Surrogate-model predictions

I-42m Cu2CdSiTe4(001) on Pa-3 PtAs2(100)
functional: surrogate r2SCAN+rVV10
separation work: 0.89 J/m^2

K(110)/Tb2O2Te(103)
functional: surrogate r2SCAN+rVV10
remark: this method failed a lab check: work of separation
separation work: 0.59 J/m^2

TiSe(10-10)/TiW(110) [bcc (110)]
functional: surrogate r2SCAN+rVV10
separation work: 2.61 J/m^2

La(111) on MgF2(110) (rutile structure)
functional: surrogate r2SCAN+rVV10
remark: this method failed a lab check: a work of adhesion's change between two substrates
ideal work of separation (W_sep): 0.77 J/m^2

I4/mcm Fe2B(001) on Fm-3m ScN(100)
functional: surrogate r2SCAN+rVV10
remark: this method failed a lab check: work of separation
separation work: 1.93 J/m^2

PdTe2(0001)/Zr3Al3C5(0001)
functional: surrogate r2SCAN+rVV10
separation work: 1.75 J/m^2

Pm-3m TmAu(110) on P63/mmc NiAs(10-10)
functional: surrogate r2SCAN+rVV10
separation work: 2.62 J/m^2

Im-3m Nb(100) on R3m Ga3PO7(11-20)
functional: surrogate r2SCAN+rVV10
remark: this method failed a lab check: work of separation
separation work: 3.47 J/m^2